Machine-learning estimates, not calculations

Ti2GaN(0001)/Cu3Au(110) by estimated r2SCAN+rVV10 -> interfacial work of separation 4.1 J m⁻²
Mo5Si3(110)/NiTe2(0001) by estimated r2SCAN+rVV10 -> interfacial work of separation 2.2 J m⁻²
Ta5Si3(101)/ScPd3(111) by estimated r2SCAN+rVV10 -> interfacial work of separation 3.8 J m⁻²
Fe(110)/CuSbS2(100) by estimated r2SCAN+rVV10 (remark: this method failed a lab check: work of separation) -> interfacial work of separation 2.6 J m⁻²
La(001) on Ti-ended PbTiO3(100) (tetragonal perovskite structure) by estimated r2SCAN+rVV10 (remark: this method failed a lab check: a work of adhesion's change between two substrates) -> interfacial work of separation 2.7 J m⁻²
I4/mcm CoSn2(100) on R-3m KPrO2(0001) by estimated r2SCAN+rVV10 (remark: this method failed a lab check: work of separation) -> interfacial work of separation 0.6 J m⁻²
cubic ZrO2(111)/Tm2O2S(01-11) by estimated r2SCAN+rVV10 -> interfacial work of separation 1.2 J m⁻²
ZrTe(10-11)/LaMg3(110) by estimated r2SCAN+rVV10 -> interfacial work of separation 1.8 J m⁻²
PrHg(110)/InNbO4(110) by estimated r2SCAN+rVV10 (remark: this method failed a lab check: work of separation) -> interfacial work of separation 2.4 J m⁻²
Cu(100)/LuMg(111) by estimated r2SCAN+rVV10 -> interfacial work of separation 2.8 J m⁻²
NiGe(101)/Bi2SiO5(110) by estimated r2SCAN+rVV10 (remark: this method failed a lab check: work of separation) -> interfacial work of separation 1.2 J m⁻²
Pd(100)/Mo2N(100) by estimated r2SCAN+rVV10 -> interfacial work of separation 3.8 J m⁻²
NiSb(0001)/NbAs(101) by estimated r2SCAN+rVV10 -> interfacial work of separation 2.7 J m⁻²
P63/mmc Nb2AlC(0001) on Fd-3m PrPt2(100) by estimated r2SCAN+rVV10 -> interfacial work of separation 3.9 J m⁻²
Ga(001)/GaP(111)A by estimated r2SCAN+rVV10 (remark: this method failed a lab check: work of separation) -> interfacial work of separation 1.4 J m⁻²
NiSb(0001)/YPd3(111) by estimated r2SCAN+rVV10 -> interfacial work of separation 3.1 J m⁻²
PaN(100)/Ag2O3(010) by estimated r2SCAN+rVV10 (remark: this method failed a lab check: work of separation) -> interfacial work of separation 10.8 J m⁻²
Li(110)/anti-anatase-structured Mo2N(100) interface by estimated r2SCAN+rVV10 (remark: this method has passed no lab check, and failed one on pairs that react) -> interfacial work of separation 2.3 J m⁻²
Cu3TaS4(100)/LiCoO2(10-14) by estimated r2SCAN+rVV10 -> interfacial work of separation 0.9 J m⁻²
Fm-3m Pt(110) on Pbcm CaNb2O4(100) by estimated r2SCAN+rVV10 (remark: this method failed a lab check: work of separation) -> interfacial work of separation 2.4 J m⁻²
LuNiSb(110)/Cu3TaTe4(110) by estimated r2SCAN+rVV10 -> interfacial work of separation 1.2 J m⁻²
Pm-3m TbZn(110) on Cmcm LaRh(010) by estimated r2SCAN+rVV10 -> interfacial work of separation 1.7 J m⁻²
NiGe(001)/CrO2(110) by estimated r2SCAN+rVV10 -> interfacial work of separation 1.7 J m⁻²
Mg3Sb2(10-11)/KErTe2(10-11) by estimated r2SCAN+rVV10 -> interfacial work of separation 0.6 J m⁻²